Machine-learning estimates, not calculations

4H-SiC (space group P63mc), B on C's site next to interstitial Cu / surrogate HSE06 / complex binding energy for Fermi energy at the valence band edge (positive means attraction) 0.76 eV
elemental silicon-I, complex formed by the Cl interstitial and a substitutional Ag atom / ML-predicted HSE06 / complex binding energy for neutral defects (positive means attraction) 1.56 eV
InGaZnO₄ (indium gallium zinc oxide) (space group #10), complex formed by a Ti-for-In substitution and a N-for-O substitution, compositionally ordered alloy / ML-estimated HSE06 / complex binding energy for Fermi energy at mid-gap (positive means attraction) -0.03 eV
beta-trisilicon tetranitride, complex formed by a Be-for-Si substitution and a Be-for-Si substitution / estimated HSE06 / complex binding energy for Be_Si′ + Be_Si× → (Be_Si-Be_Si)′ (positive means attraction) 0.89 eV
wurtzite aluminium nitride, complex formed by a C-for-Al substitution and a B-for-Al substitution / ML-predicted HSE06 / complex binding energy for B_Al× + C_Al• → (B_Al-C_Al)• (positive means attraction) 0.52 eV
wurtzite zinc(II) oxide (space group #186), complex formed by a Fe-for-Zn substitution and an As-for-O substitution / estimated HSE06 / complex binding energy for As_O• + Fe_Zn• → (As_O-Fe_Zn)•• (positive means attraction) 0.45 eV
cubic indium(III) phosphide (space group #216), complex formed by the vanadium interstitial and a vacant In site / ML-HSE06 / complex binding energy for neutral defects (positive means attraction) 4.39 eV
diamond-cubic germanium (space group #227), complex formed by the H interstitial and a substitutional Be atom / surrogate HSE06 / complex binding energy for Fermi energy at mid-gap (positive means attraction) 1.12 eV
HfZrO₄ (hafnium zirconate) (space group #7), complex formed by a S-for-O substitution and a Na-for-Zr substitution, compositionally ordered alloy / estimated HSE06 / complex binding energy for Na_Zr′ + S_O•••••• → (Na_Zr-S_O)••••• (positive means attraction) 4.28 eV
alpha-quartz SiO2 (space group P3221), Al on Si's site next to interstitial Cr / ML-estimated HSE06 / complex binding energy for neutral defects (positive means attraction) 4.93 eV
CuAu-I ordered InGaAs2 (space group P-4m2), Be on Ga's site next to interstitial Cu, an ordered alloy / ML-HSE06 / complex binding energy for neutral defects (positive means attraction) 1.11 eV
fluorite calcium difluoride, complex formed by the Li interstitial and a Si-for-Ca substitution / ML-predicted HSE06 / complex binding energy for Si_Ca′′ + Liᵢ′ → (Si_Ca-Liᵢ)′′′ (positive means attraction) 2.26 eV
zinc-blende SiGe (space group F-43m), Be on Si's site next to interstitial O, an ordered alloy / ML-estimated HSE06 / complex binding energy for neutral defects (positive means attraction) 0.35 eV
BN (space group F-43m), C on B's site next to Sr on B's site / ML-HSE06 / complex binding energy for C_B• + Sr_B× → (C_B-Sr_B)• (positive means attraction) 0.9 eV
cassiterite (stannic oxide), complex formed by a Hf-for-Sn substitution and a C-for-O substitution / surrogate HSE06 / complex binding energy for neutral defects (positive means attraction) -0.02 eV
2H-molybdenum(IV) sulfide, complex formed by a Nb-for-Mo substitution and a Na-for-Mo substitution / ML-predicted HSE06 / complex binding energy for Na_Mo′ + Nb_Mo′ + 2 h⁺ → (Na_Mo-Nb_Mo)× (positive means attraction) 0.29 eV
cubic gallium(III) antimonide, complex formed by a C-for-Sb substitution and an Al-for-Ga substitution / estimated HSE06 / complex binding energy for Fermi energy at mid-gap (positive means attraction) 0.12 eV
cubic scandium(III) oxide, complex formed by the Cl interstitial and a Fe-for-Sc substitution / ML-estimated HSE06 / complex binding energy for Fe_Sc• + Clᵢ• → (Fe_Sc-Clᵢ)•• (positive means attraction) 0.36 eV
monoclinic hafnium dioxide (space group #14), complex formed by the vanadium interstitial and a vacant Hf site / surrogate HSE06 / complex binding energy for Va_Hf′′′′ + vanadiumᵢ• → (Va_Hf-vanadiumᵢ)′′′ (positive means attraction) 3.17 eV
β-Ga2O3 (space group C2/m), Mo on Ga's site next to a vacancy of O / ML-predicted HSE06 / complex binding energy for Mo_Ga• + Va_O× → (Mo_Ga-Va_O)• (positive means attraction) 0.3 eV
MgO (space group Fm-3m), Ti on Mg's site next to interstitial Mn / ML-HSE06 / complex binding energy for Ti_Mg• + Mnᵢ• → (Ti_Mg-Mnᵢ)•• (positive means attraction) 0.06 eV
baddeleyite (zirconium oxide), complex formed by a P-for-Zr substitution and a Hf-for-Zr substitution / ML-predicted HSE06 / complex binding energy for Hf_Zr× + P_Zr• → (Hf_Zr-P_Zr)• (positive means attraction) 0.05 eV
wurtzite beryllia, complex formed by a Sr-for-Be substitution and a Si-for-Be substitution / ML-estimated HSE06 / complex binding energy for Fermi energy at the valence band edge (positive means attraction) -0.88 eV
zinc-blende GaP (space group F-43m), Al on Ga's site next to Mg on Ga's site / surrogate HSE06 / complex binding energy for Al_Ga× + Mg_Ga′ → (Al_Ga-Mg_Ga)′ (positive means attraction) 0.01 eV